Mn$_{2}$Cl$_{5}$ (C2/c) by ML-r²SCAN+rVV10 → E$_{form}$ -1.4 eV atom⁻¹
crystalline Ti3Ru on amorphous ZrO2 with 7 O/nm² between them by ML-DFT (r2SCAN) (remark: a learned potential made the glass) → unrelaxed work of adhesion 4.1 J m⁻²
Sc$_{3}$P$_{2}$ (R$\bar{3}$c) by ML-DFT (r2SCAN) → plasma frequency 2.2 eV
a-Si$_{0.9}$Mg$_{0.1}$O$_{1.36}$N$_{0.36}$ by ML-DFT (r2SCAN) (remark: a learned potential made the glass) → form. energy -2.4 eV atom⁻¹